Estimates for ideal, clean interfaces

* BaHBr (001) (P4/nmm)/SrTe (100) (Fm-3m) junction: ML-predicted r2SCAN+rVV10 W_sep 0.64 J m-2
* AlF3 (10-11) (R-3c)/Si2N2O (010) (Cmc21) junction: ML-predicted r2SCAN+rVV10 W_sep 1.52 J m-2
* AgAlS2 (110) (I-42d)/Cu2HgGeS4 (110) (I-42m) junction: ML-predicted r2SCAN+rVV10 W_sep 0.98 J m-2
* ThRh3 (110) (Pm-3m)/SrP (10-10) (P-62m) junction: ML-predicted r2SCAN+rVV10 (remark: this method failed a lab check: work of separation) W_sep 2.75 J m-2
* P42/mnm MoO2(100) on Fd-3m LaRh2(110): ML-predicted r2SCAN+rVV10 W_sep 2.29 J m-2
* NaYS2 (0001) (R-3m)/CaMg2Bi2 (0001) (P-3m1) junction: ML-predicted r2SCAN+rVV10 W_sep 0.52 J m-2
* Pt2Si (101) (I4/mmm)/Lu (0001) (P63/mmc) junction: ML-predicted r2SCAN+rVV10 W_sep 3.91 J m-2
* Nb4O5 (101) (P42/nmc)/Zr (0001) (P63/mmc) junction: ML-predicted r2SCAN+rVV10 W_sep 3.48 J m-2
* R-3m Ti8C5(01-12) on I-4 Cu2ZnGeTe4(100): ML-predicted r2SCAN+rVV10 (remark: this method failed a lab check: work of separation) W_sep 1.73 J m-2
* AlAs (110) (F-43m)/SnSe2 (0001) (P-3m1) junction: ML-predicted r2SCAN+rVV10 W_sep 0.18 J m-2
* Fm-3m ScAs(100) on P63/mmc Mg(10-10): ML-predicted r2SCAN+rVV10 W_sep 1.06 J m-2
* Ag (100) (Fm-3m)/TiB2 (10-12) (P6/mmm) junction: ML-predicted r2SCAN+rVV10 W_sep 2.37 J m-2